Estimated by a model fitted to DFT

P4/mmm FeNi(101) on Fm-3m NdTe(100) | ML-estimated r2SCAN+rVV10 | work per unit area to separate the interface into two free surfaces 2 J/m²